Estimates, from a fitted model

Columns: ML-estimated volume per atom [Å³]; ML-estimated formation enthalpy [eV per atom]; ML-estimated indentation hardness [gigapascals]
SrCaCeRuO6 is 13.31 -2.82 8.6
As2Al7H7IC2Cl is 17.16 -0.42 3.15
SrCd2SiO (P212121) is 20.1 -1.07 3.99
Ba2SmO3Cl is 20.8 -3.30 3.29
Na2CrPO4F is 11.82 -2.59 5.8
La2Ti3Ag2S10 (I4/mmm) is 20.8 -1.52 2.39
CdCoH3C7O9 is 12.39 -0.90 3.08
AsClF12 is 14.29 -1.51 0.90
Rb3AsO3 is 22.2 -1.78 1.21
K3BaAg7S6 is 23.8 -0.78 0.84
LaFeB is 17.66 -0.30 6.5
PrSi2Pd3 is 16.83 -0.90 6.3
TaBa3FeO7 is 15.04 -2.98 6.3
MgH1.31F0.69 is 9.87 -1.54 3.90
Cu2BN2F (Pnma) is 11.55 -0.57 4.95
AlIrGe2 is 16.38 -0.45 5.4